Rough figures, taken from calculations and perturbed at random.

As for nitrogen replacing oxygen neighboring yttrium replacing tin in α-tin monoxide (P4/nmm, #129) (remark: N_O–Y_Sn(0) has rearranged away from the named sites), the binding energy (isolated defects minus complex) for (N_O-Y_Sn) (q = 0) formed from N_O (q = -1) + Y_Sn (q = +1) with approximate DFT (r2SCAN) comes out at -0.04 eV.
For a system consisting of substitutional antimony neighboring substitutional tellurium in silicon-I, the approximate hybrid DFT (HSE06) binding energy (isolated defects minus complex) for (Sb_Si-Te_Si) (q = +3) formed from Sb_Si (q = +1) + Te_Si (q = +2) is about -1.2 eV.
Result for aluminum replacing zirconium neighboring an oxygen vacancy in monoclinic zirconium dioxide (P21/c, #14), approximate PBE0 level, binding energy (isolated defects minus complex) for (Al_Zr-V_O) (q = 0) formed from Al_Zr (q = -1) + V_O (q = +1): about 0.49 eV.
For aluminum replacing scandium neighboring zirconium replacing scandium in cubic scandia, the binding energy (isolated defects minus complex) for (Al_Sc-Zr_Sc) (q = -1) formed from Al_Sc (q = 0) + Zr_Sc (q = -1) at the approximate hybrid DFT (HSE06) level of theory is 0.74 eV.
For strontium replacing hafnium neighboring yttrium replacing hafnium in ordered Hf0.5Zr0.5O2 (Pc, #7, long-range-ordered alloy), the binding energy (isolated defects minus complex) for (Sr_Hf-Y_Hf) (q = -3) formed from Sr_Hf (q = -2) + Y_Hf (q = -1) at the approximate PBE0 level of theory is -0.76 eV.
Note on carbon replacing nitrogen neighboring a silicon-on-nitrogen antisite in β-silicon nitride: binding energy (isolated defects minus complex) for (C_N-Si_N) (q = 0) formed from C_N (q = -1) + Si_N (q = +1) with approximate DFT (r2SCAN) is about 2.66 eV.
We report the approximate hybrid DFT (HSE06) binding energy (isolated defects minus complex) for (Al_Hf-Si_Hf) (q = -1) formed from Al_Hf (q = -1) + Si_Hf (q = 0) for Al on Hf's site next to Si on Hf's site in HfZrO4 (Pc, an ordered alloy) as 0.72 eV.
Going by approximate PBE0, the binding energy (isolated defects minus complex) for (Li_Al-Y_Al) (q = +2) formed from Li_Al (q = +1) + Y_Al (q = +1) for lithium replacing aluminum neighboring yttrium replacing aluminum in 2H-aluminum nitride (remark: the host may rearrange around Li_Al–Y_Al(+2)) should be 0.4 eV.
Density functional theory with approximate hybrid DFT (HSE06) puts the binding energy (isolated defects minus complex) for Fermi energy at mid-gap for nitrogen replacing oxygen neighboring hydrogen at an interstitial site in cubic scandia at 1.68 eV.
The value we adopt for the approximate PBE0 binding energy (isolated defects minus complex) for (C_N-P_Si) (q = +2) formed from C_N (q = +1) + P_Si (q = +1) of carbon replacing nitrogen neighboring phosphorus replacing silicon in beta-silicon nitride is 0.22 eV.
In approximate hybrid DFT (HSE06), the binding energy (isolated defects minus complex) for Fermi energy at mid-gap associated with nitrogen replacing sulfur neighboring a tungsten vacancy in 2H-tungsten disulfide (P63/mmc, #194) is about -0.50 eV.
When aluminum replacing hafnium neighboring carbon replacing oxygen in ordered Hf0.5Zr0.5O2 (Pc, #7, long-range-ordered alloy) is treated with approximate PBE0, the binding energy (isolated defects minus complex) for (Al_Hf-C_O) (q = -3) formed from Al_Hf (q = -1) + C_O (q = -2) is -0.43 eV.
